Rough figures, taken from calculations and perturbed at random.

If approximate HSE06 (Ansatz, unrelaxed) is used for the B-on-Si defect in atomic layer 5 (site 1, next to 4 Si atoms) of the Si/amorphous Ti<sub>0.50</sub>Si<sub>0.50</sub> junction, sample 1, the resulting change in electron Schottky barrier height is about 1.0 eV.
Going by approximate r2SCAN, the segregation energy at the most favorable site for the Cu(Nb) alloy at 500 K should be -0.66 eV.
When vacancy-mediated Ag diffusion on the Cu sublattice in Cu is treated with approximate r2SCAN, the activation energy of diffusion is 1.55 eV.
Using approximate r2SCAN+rVV10, we find that the work of interfacial separation for MgF<sub>2</sub>(101) on top of rhombohedral MoS<sub>2</sub>(0001) is about 0.6 J/m².
With approximate HSE06, the association energy (positive = bound) for (Li<sub>Zn</sub>-v<sub>Zn</sub>)<sup>0</sup> from Li<sub>Zn</sub><sup>-</sup> + v<sub>Zn</sub><sup>+</sup> for Li on Zn's site next to a vacancy of Zn in InGaZnO4 (P2/m, an ordered alloy) (remark: the host may rearrange around Li_Zn–v_Zn(0); the host may rearrange around v_Zn(+1); a lower state of v_Zn(+1) may be missing) is about 0.67 eV.
Approximate r2SCAN | the Mg–F complex (Mg<sub>Al</sub>–F<sub>O</sub>) in corundum (Al<sub>2</sub>O<sub>3</sub>) | lowest energy found at a separation of 3.22 Å relative to the nearest-neighbor pair (charge state 0) | 0.5 eV
The entry for the Sb-on-Si defect in atomic layer 3 (site 1, next to 4 Si atoms) of the Si/amorphous Ni<sub>0.50</sub>Si<sub>0.50</sub> junction, sample 3 records the approximate r2SCAN (VASP, unrelaxed, k points: 4, spin orbit: False) segregation energy E<sub>seg</sub> from the bulk as -0.52 eV.
For the O–H complex (O<sub>i</sub>–H<sub>i</sub>) in Si, the association energy (positive = bound) for neutral pair from neutral constituents at the approximate HSE06 level of theory is 0.19 eV.
The approximate r2SCAN three-dimensional migration energy for vacancy-mediated Cu diffusion on the Ni sublattice in fluorite-type NiSi<sub>2</sub> (remark: In r2SCAN the search met a form with two or more host atoms on other elements' sites, 2.9 eV under the path's top) is 3.50 eV.
Within the approximate r2SCAN+rVV10 with HSE06 band edges approximation, the conduction-band offset (SrO<sub>2</sub> minus NdSF) for I4/mmm SrO2(001) on P4/nmm NdSF(001) (remark: 4f levels left out) takes the value about 3.49 eV.
Next is a Zn antisite on the Ga site (Zn<sub>Ga</sub>) in monoclinic InGaZnO<sub>4</sub> (#10, alloy in an ordered configuration), where approximate HSE06 puts the (0/-) charge transition level below the CBM at 2.78 eV.
As for interstitial K diffusion in GaAs (q = +1), the three-dimensional migration energy with approximate r2SCAN comes out at 1.41 eV.
The approximate HSE06 result for the association energy (positive = bound) for (Ca<sub>Hf</sub>-Lu<sub>Hf</sub>)<sup>2+</sup> from Ca<sub>Hf</sub><sup>0</sup> + Lu<sub>Hf</sub><sup>+</sup> + h⁺ of the Lu–Ca complex (Lu<sub>Hf</sub>–Ca<sub>Hf</sub>) in m-HfO<sub>2</sub> (remark: the host may rearrange around Ca_Hf–Lu_Hf(+2); the host may rearrange around Ca_Hf(0)) is about 0.81 eV.
Going by approximate r2SCAN (VASP, relaxed), the change in electron Schottky barrier height for In_Ge at the a-Ti<sub>0.50</sub>(Si,Ge)0.50/Si<sub>0.5</sub>Ge<sub>0.5</sub> contact (plane 3, site 5, 2 Ge + 2 Si neighbours, wide sample 7) should be 0.00 eV.
Question: For the La<sub>0.5</sub>Y<sub>0.5</sub>Al<sub>0.5</sub>Sc<sub>0.5</sub>O<sub>3</sub>/SrGeO<sub>3</sub> heterojunction on SrTiO<sub>3</sub>(001), what is the valence-band offset (La<sub>0.5</sub>Y<sub>0.5</sub>Al<sub>0.5</sub>Sc<sub>0.5</sub>O<sub>3</sub> minus SrGeO<sub>3</sub>) in approximate dielectric-dependent hybrid + SOC? Answer: about -0.10 eV.
With exchange and correlation described by approximate r2SCAN, the lowest energy found at a separation of 3.4 Å relative to the nearest-neighbor pair (charge state 0) for the N–Ge complex (N<sub>O</sub>–Ge<sub>Ga</sub>) in β-Ga<sub>2</sub>O<sub>3</sub> is 0.7 eV.
In approximate r2SCAN, the E<sub>seg</sub> (relative to bulk GaN) associated with interstitial H at the Al<sub>0.25</sub>Ga<sub>0.75</sub>N/GaN(0001) interface (incorporated dose: 2.85x10^14 at/cm2) is 0.04 eV.
Our approximate r2SCAN estimate of the impurity-vacancy binding energy (positive for attraction) for vacancy-mediated Au diffusion on the Ir sublattice in Ir is 0.23 eV.
